A fitted model's guesses for possibly hypothetical materials:

ML-r2SCAN+rVV10 predicts that hexagonal In₂WRu₂ [#194] has a formation energy per atom of 0.05 eV per atom.
ML-DFT-r2SCAN gives the (100) monoclinic CuGa₅Se₄S₄ surface [#5] an IP of 5.72 eV.
ML-DFT-r2SCAN predicts that the Rh₂Sn/InGaAs₂(110) interface has an interfacial energy of 0.46 J/m².
ML-DFT-r2SCAN predicts that orthorhombic Ti₄MnN₂ [#63] has a shear modulus μ of 126 GPa.
an ML model of a dielectric-dependent hybrid + SOC predicts that the Ca₀.₅Pb₀.₅HfO₃/SrHfO₃ heterojunction on a (001) SrHf₀.₂₅Ti₀.₇₅O₃ substrate (remark: this method failed a lab check) has an electron barrier from Ca₀.₅Pb₀.₅HfO₃ into SrHfO₃ of 0.50 eV.
ML-r2SCAN+rVV10 predicts that loellingite FeAs₂(101) covered by hexagonal AlN(11-20) (remark: this method failed a lab check) has a work of separation per unit area of 1.84 J/m².
ML-r2SCAN+rVV10 gives a neutral Se vacancy defect in tetragonal Cs₃PaSe₈ [#121] (Se-rich conditions) a formation energy E_f of 0.58 eV.
ML-r2SCAN+rVV10 with HSE06 band edges predicts that hexagonal ZnO(0001)A/hexagonal KSnAs(10-10) has a hole barrier from ZnO into KSnAs of -2.51 eV.
ML-r2SCAN with hybrid band edges gives amorphous Hf₀.₉Sc₀.₁O₁.₉₅ in contact with 4H-SiC (remark: a learned potential made the glass; this method failed a lab check) an electron barrier from 4H-SiC into Hf₀.₉Sc₀.₁O₁.₉₅ of 0.86 eV.
ML-DFT-r2SCAN gives the (001) tetragonal Ni₂IrPd surface [#123] a surface energy per unit area of 2.06 J/m².
ML-HSE06 on a learned potential's paths gives Cd vacancy hopping in rhombohedral CdGaSbTe [#160] (ion charge: 2, path: the easiest) an activation energy for migration of 0.91 eV.
ML-DFT-r2SCAN gives largely disordered Y3Ba on amorphous Al2O3 (remark: a learned potential made the glass) an unrelaxed work of separation of 3.94 J/m².
ML-DFT-r2SCAN gives Th3Ni2Ge2 [Immm] a shear modulus μ of 39.8 GPa.
ML-DFT-r2SCAN gives monoclinic Cs₂C₂O₄ [#14] an electronic dielectric constant of 2.47.
ML-r2SCAN+rVV10 gives the (01-13) trigonal RbSc₁₅Te₁₆ surface [#164] a vacuum work function of 3.29 eV.
ML-DFT-r2SCAN predicts that K5ScO4 [Pca21] has an estimated band gap of 2.80 eV.
ML-DFT-r2SCAN gives the Ta₃Cr/amorphous ZrO₂ interface, with 4.5 O/nm² at the interface (remark: a learned potential made the glass; this method failed a lab check) an effective metal work function of 3.94 eV.
ML-r2SCAN+rVV10 predicts that the (110) cubic ordered Hg₀.₇₅Mg₀.₂₅Te surface [#215] has a surface energy per unit area of 0.31 J/m².
ML-r2SCAN+U gives Ni34Ti3O40 [I4/mmm] a bulk modulus B_0 of 202 GPa.
ML-DFT-r2SCAN predicts that the (100) surface of TcP [Pnma] has a surface energy per unit area of 2.04 J/m².
ML-DFT-r2SCAN gives Mg2In2Cu3Si2Pd12 [Cm] an intrinsic resistivity at 300 K of 10.6 μΩ-cm.
an ML model of a learned potential gives a-SiO₂-Ta₂O₅-Sc₂O₃ (molar ratio 72.6:21:6.4) a volumetric mass density of 3.96 g/cc.
ML-r2SCAN with HSE06 band edges gives the Mg₃La/c-BN(001) interface (remark: this method failed a lab check) a Schottky barrier to the conduction band of 3.22 eV.
ML-DFT-r2SCAN gives a-In₂O₃-GeO₂-SnO₂ (molar ratio 57.5:34.6:7.9) (remark: a learned potential made the glass) a static k value of 14.5.